None of the values below was calculated or measured; each is a machine-learned estimate of what the named method would yield. Some random noise has been added.

Estimated HSE06 predicts the pairing energy (isolated neutral defects minus neutral pair, positive if bound) for one Bi atom in place of a host W atom next to substitutional Ba on the W site in bulk 2H-WS2 to be about 0.7 eV.
The estimated HSE06 data give the neutral complex binding energy for Cu occupying one Mo site adjacent to an added Ta atom on top of the layer in monolayer MoSe2 as about 4.3 eV.
The estimated HSE06 functional places the pair stabilization energy (energy saved by combining two neutral defects into a neutral complex) for a pair of adjacent defects in AlAs (F-43m) comprising a single As vacancy and interstitial B at about 4.5 eV.
Applied to Ca on the Zn sublattice and interstitial Li in adjacent positions in the ZnS lattice, estimated HSE06 gives the pair binding energy (energy of the isolated neutral defects minus that of the neutral pair) as 0.8 eV.
